Estimates from a network trained on simulations for real and hypothetical materials:

ML-r²SCAN+rVV10 with HSE06 band edges run on I-42m Cu2CdSnS4(001) on P42/mnm MnF2(100) finished: conduction band offset ΔE_c (positive if lower in MnF2) = -1.69 eV
ML-r²SCAN+rVV10 with HSE06 band edges run on hexagonal Si3N4(0001) covered by rocksaline MgMoN2(10-12) finished: conduction band offset ΔE_c (positive if lower in Si3N4) = -2.76 eV
ML-r²SCAN+rVV10 with HSE06 band edges run on Ruddlesden-Popper Ca3Ti2O7(100) covered by cubic InSb(110) finished: conduction band offset ΔE_c (positive if lower in Ca3Ti2O7) = -0.93 eV
ML-r²SCAN+rVV10 with HSE06 band edges run on tetragonal SnO2(100) covered by cubic FeSi(100) finished: conduction band offset ΔE_c (positive if lower in SnO2) = 1.09 eV
ML-r²SCAN+rVV10 with HSE06 band edges run on enargite Cu3AsS4(110) covered by hexagonal BN(0001) finished: conduction band offset ΔE_c (positive if lower in Cu3AsS4) = 3.27 eV
ML-r²SCAN+rVV10 with HSE06 band edges run on orthorhombic AlInN2(100) [wurtzite (11-20)] covered by trigonal Se(10-10) finished: conduction band offset ΔE_c (positive if lower in AlInN2) = 0.15 eV
ML-r²SCAN+rVV10 with HSE06 band edges run on cubic CsPbBr3(100) covered by tetragonal MgF2(100) finished: conduction band offset ΔE_c (positive if lower in CsPbBr3) = 2.87 eV
ML-r²SCAN+rVV10 with HSE06 band edges run on rhombohedral MgCO3(10-14) covered by orthorhombic ZnGeN2(010) finished: conduction band offset ΔE_c (positive if lower in MgCO3) = -1.67 eV
ML-r²SCAN+rVV10 with HSE06 band edges run on tetragonal Ga2AsP(100) [zincblende (110)] covered by trigonal MgCl2(0001) finished: conduction band offset ΔE_c (positive if lower in Ga2AsP) = 1.55 eV
ML-r²SCAN+rVV10 with HSE06 band edges run on cubic Rb2Se(110) covered by cubic InAs(110) finished: conduction band offset ΔE_c (positive if lower in Rb2Se) = -1.21 eV
ML-r²SCAN+rVV10 with HSE06 band edges run on Fddd RuGa2(001) on P63/mmc K3P(10-10) finished: conduction band offset ΔE_c (positive if lower in K3P) = 0.65 eV
ML-r²SCAN+rVV10 with HSE06 band edges run on hexagonal CdS(11-20) covered by monoclinic HgCdO2(11-1) finished: conduction band offset ΔE_c (positive if lower in CdS) = -0.40 eV
ML-r²SCAN+rVV10 with HSE06 band edges run on R-3m KLaO2(10-14) on Pbcn Rh2O3(100) finished: conduction band offset ΔE_c (positive if lower in Rh2O3) = 1.46 eV
ML-r²SCAN+rVV10 with HSE06 band edges run on trigonal CaCd2P2(10-11) covered by orthorhombic FeSe2(101) finished: conduction band offset ΔE_c (positive if lower in CaCd2P2) = -0.32 eV
ML-r²SCAN+rVV10 with HSE06 band edges run on Rh3TaS4(110) (P-43m) covered by rhombohedral ZnPtF6(01-12) finished: conduction band offset ΔE_c (positive if lower in Rh3TaS4) = -0.37 eV
ML-r²SCAN+rVV10 with HSE06 band edges run on half-Heusler LiZnN(110) covered by trigonal SnS2(0001) finished: conduction band offset ΔE_c (positive if lower in LiZnN) = -1.13 eV
ML-r²SCAN+rVV10 with HSE06 band edges run on tetragonal ZnGa2Se4(100) covered by trigonal Ag2BaS2(0001) finished: conduction band offset ΔE_c (positive if lower in ZnGa2Se4) = 0.89 eV
ML-r²SCAN+rVV10 with HSE06 band edges run on antifluorite K2S(110) covered by SiO2(110) (I-42d) finished: conduction band offset ΔE_c (positive if lower in K2S) = 0.86 eV
ML-r²SCAN+rVV10 with HSE06 band edges run on tetragonal Ba4Sb2O(001) covered by antifluorite K2Te(111) finished: conduction band offset ΔE_c (positive if lower in Ba4Sb2O) = 0.41 eV
ML-r²SCAN+rVV10 with HSE06 band edges run on orthorhombic Sr3P4(110) covered by cubic RbHgF3(100) finished: conduction band offset ΔE_c (positive if lower in Sr3P4) = -1.23 eV
ML-r²SCAN+rVV10 with HSE06 band edges run on trigonal Te(10-10) covered by wurtz-stannite Cu2MgSiS4(010) finished: conduction band offset ΔE_c (positive if lower in Te) = 1.76 eV
ML-r²SCAN+rVV10 with HSE06 band edges run on P42/mnm MnO2(110) on C2/c Ba2ZnO3(001) finished: conduction band offset ΔE_c (positive if lower in Ba2ZnO3) = -2.98 eV
ML-r²SCAN+rVV10 with HSE06 band edges run on rhombohedral CaMgC2O6(10-14) covered by TiO2(110) (P42/mnm) finished: conduction band offset ΔE_c (positive if lower in CaMgC2O6) = -3.30 eV
ML-r²SCAN+rVV10 with HSE06 band edges run on orthorhombic K2S3(010) covered by cubic BP(110) finished: conduction band offset ΔE_c (positive if lower in K2S3) = -0.21 eV
ML-r²SCAN+rVV10 with HSE06 band edges run on P-4m2 AlGaAs2(112) [zincblende (110)] on P3121 Se(10-10) finished: conduction band offset ΔE_c (positive if lower in Se) = 0.28 eV
ML-r²SCAN+rVV10 with HSE06 band edges run on half-Heusler HoAuSn(110) covered by rhombohedral Bi2Te2S(0001) (remark: 4f levels left out) finished: conduction band offset ΔE_c (positive if lower in HoAuSn) = -0.85 eV
ML-r²SCAN+rVV10 with HSE06 band edges run on cubic AlP(100) covered by hexagonal WS2(0001), fit 2 finished: conduction band offset ΔE_c (positive if lower in AlP) = -0.75 eV
ML-r²SCAN+rVV10 with HSE06 band edges run on tetragonal CuAlS2(101) covered by trigonal Tm2O2S(01-11) (remark: 4f levels left out) finished: conduction band offset ΔE_c (positive if lower in CuAlS2) = -0.02 eV
ML-r²SCAN+rVV10 with HSE06 band edges run on orthorhombic LaOS(201) covered by trigonal CaI2(0001) finished: conduction band offset ΔE_c (positive if lower in LaOS) = -0.65 eV
ML-r²SCAN+rVV10 with HSE06 band edges run on tetragonal CuInS2(110) covered by monoclinic BiO2(100) finished: conduction band offset ΔE_c (positive if lower in CuInS2) = -0.24 eV
ML-r²SCAN+rVV10 with HSE06 band edges run on cubic ZnS(110) covered by cubic GeTe(100) finished: conduction band offset ΔE_c (positive if lower in ZnS) = -1.13 eV
ML-r²SCAN+rVV10 with HSE06 band edges run on tetragonal Cu2ZnSnSe4(100) covered by rhombohedral RbErS2(0001) (remark: 4f levels left out) finished: conduction band offset ΔE_c (positive if lower in Cu2ZnSnSe4) = 2.80 eV